Approximate values: calculated results with some random noise added.

Modelling Br as an interstitial at the interface of Si0.5Ge0.5 on Ge(001) (1.55×10¹⁴ per cm²) (remark: the alloy is an ordered stand-in) with approximate HSE06 hybrid DFT, one finds that the dopant energy difference (Si₀.₅Ge₀.₅ interior minus Ge interior) is about -0.05 eV.
The approximate HSE06 hybrid DFT number for the (+/0) level's depth below the conduction band minimum of As on N's site next to interstitial N in wurtzite GaN (P63mc) is about 0.8 eV.
Checked the approximate r2SCAN meta-GGA migration barrier in all three dimensions for Nᵢ diffusion in bixbyite Sc₂O₃ (#206, +3 charge state) and got about 0.58 eV.
With exchange and correlation described by approximate HSE06 hybrid DFT, the migration barrier in all three dimensions for Zrᵢ diffusion in zinc-blende ZnSe (#216, +1 charge state, unpaired electrons: 3) (remark: The search reached its limit of time before it had tried every likely hop, so a lower path is likelier than usual; If the spin changes on the way, to 1 unpaired electrons, the barrier in r2SCAN could be as low as 0.78 eV) is 1.95 eV.
The approximate HSE06 hybrid DFT data give the pair binding energy for neutral pair from neutral constituents (isolated defects minus complex) for the Sn–O complex (Sn_{Si}–Oᵢ) in diamond cubic Si (#227) as 0.23 eV.
As for Inᵢ diffusion in zircon-type ZrSiO₄ (#141, +3 charge state), the upper-bound migration barrier for 3D percolation with approximate r2SCAN meta-GGA comes out at 0.94 eV.
Within approximate HSE06 hybrid DFT, the (2+/+) level relative to the valence band maximum for the F–Li complex (F_{O}–Li_{Ga}) in β-Ga₂O₃ comes to about 0.3 eV.
Q: What is the approximate HSE06 hybrid DFT impurity segregation energy (interface minus bulk GaSb) for Bi substituting for Sb at the InAs/GaSb(001) heterointerface (1.33×10¹⁴ cm⁻²)? A: about -0.03 eV.
The table lists the approximate r2SCAN meta-GGA energy difference ΔE (substitutional site in the 3rd Si atomic plane minus main interfacial site) for Al in place of Ge or Si at the interface of Si0.5Ge0.5 on Si(001) (1.69×10¹⁴ per cm²) (remark: the alloy is an ordered stand-in) as 0.23 eV.
